| compound | symmetry | system | functional | remark | result |
|---|---|---|---|---|---|
| monoclinic Ba$_{8}$AgSn$_{2}$ | C2/m | - | ML-GGA-PBEsol | - | estimated band gap 0.00 eV |
| GaSb$_{0.8125}$P$_{0.1875}$/Ga$_{0.9375}$Al$_{0.0625}$Sb heterojunction (substrate: GaSb(001)) | - | - | ML-HSE06 with spin–orbit coupling | this method failed a lab check | hole barrier from the first layer into the second 0.00 eV |
| Ba6LaPuMn3O16 | P-1 | - | ML-r²SCAN+U | without LO-TO splitting | top optical phonon 738 cm⁻¹ |
| ML BiOBr in contact with Pd (111) | - | - | ML-r²SCAN+rVV10 | - | unrelaxed work of separation 0.65 J/m² |
| YSGG (Y$_{3}$Sc$_{2}$Ga$_{3}$O$_{12}$) | - | - | ML-r²SCANh | - | static permittivity 13.8 |
| diamond-type C (001) covered by Mo (110) | - | - | ML-r²SCAN+rVV10 with HSE06 band edges | - | electron barrier 4.25 eV |
| Tl2NaMnCl6 | I4/m | - | ML-r²SCAN+U+rVV10 | - | mean electron mass 3.0 electron masses |
| monoclinic Mg$_{8}$Be$_{8}$Cd$_{16}$TeSe$_{31}$ | Cm | - | ML-HSEsol | - | estimated band gap 2.35 eV |
| rhombohedral Sn$_{4}$NiO$_{6}$ | R-3c | - | ML-r²SCAN+U | - | static permittivity 15.2 |
| melt-quenched amorphous Si$_{22}$Se$_{78}$ | - | - | an ML model of a learned potential | - | density 3.39 g/cm³ |
| Zr2FePt6 | C2/m | (13-1) surface | ML-r²SCAN | - | surface energy 1.87 J/m² |
| I4/mcm W2B(001) on P31c Si3N4(10-10) | - | - | ML-r²SCAN+rVV10 | this method failed a lab check | work of separation 3.67 J/m² |
| amorphous SiO2/HfO2 with an oxide layer of 50% Lu and 50% Ba | - | - | ML-r²SCAN | a learned potential made the glass; this method failed a lab check; the HfO2 is largely crystalline | threshold shift -0.867 V |
| ZnC2SnN4 | I-42m | Zn migration by the vacancy mechanism, charge: 2, path: the easiest | ML-r²SCAN on a learned potential's paths | - | migration barrier 1.11 eV |
| melt-quenched amorphous Si$_{0.77}$Al$_{0.18}$Sr$_{0.05}$O$_{1.307}$N$_{0.369}$ | - | - | ML-r²SCAN | a learned potential made the glass | estimated gap with tail states 3.85 eV |
| cubic Zr$_{3}$V$_{3}$N | Fd-3m | - | ML-r²SCAN | - | shear modulus 61 GPa |
| a-Ho$_{2}$O$_{3}$ on GaN | - | - | ML-r²SCAN with hybrid band edges | a learned potential made the glass; this method failed a lab check; 4f levels left out | electron barrier 1.23 eV |
| Ti solute in hcp Co at 600 K | - | - | ML-r²SCAN | - | free energy of segregation to grain boundaries -0.31 eV |
| LiRhO$_{2}$ (10-14) covered by tetragonal GeO$_{2}$ (110) | - | - | ML-r²SCAN+rVV10 with HSE06 band edges | - | valence offset (film less substrate) -2.28 eV |
| melt-quenched amorphous O$_{96}$Si$_{4}$ (2.103 g/cc) | - | - | ML-r²SCAN+rVV10 | a learned potential made the glass | formation energy -0.85 eV/atom |
| melt-quenched amorphous 65GeO$_{2}$-17.2Nb$_{2}$O$_{5}$-12.3ZrO$_{2}$-5.5Al$_{2}$O$_{3}$ (mol%) | - | - | ML-r²SCAN+rVV10 | a learned potential made the glass | Young's modulus 61 GPa |
| monoclinic Pb$_{8}$Zr$_{5}$Ti$_{3}$O$_{24}$ | Pm | V$_{O}$ defect, at the chemical potential limit most favorable to the defect | ML-r²SCAN with HSE06 band edges | further charges may be stable | formation energy with Fermi level in mid gap 0.72 eV |
| orthorhombic Ca$_{3}$As$_{2}$P$_{4}$H$_{6}$O$_{21}$ | Pnma | (001) surface plane, from the bulk band edges | ML-HSE | - | ionization potential 8.82 eV |
| tetragonal Sc$_{4}$Ir$_{2}$Rh | I-42d | - | ML-r²SCAN | - | plasma frequency 2.53 eV |